Rough figures, taken from calculations and perturbed at random

According to approximate HSE06, a single Y atom replacing Hf and Sc occupying one Hf site side by side in HfZrO4 (space group Pc) (an ordered alloy) (remark: the host may rearrange around Sc_Hf–Y_Hf(+1)) has a +1/0 thermodynamic level below the CBM of 4.7 eV.
According to approximate HSE06, an O interstitial beside Te in place of one Si atom in diamond cubic Si (space group Fd-3m) has a binding energy of the complex formed via Te_Si(+2) + O_i(0) → Te_Si–O_i(+2) of 0.32 eV.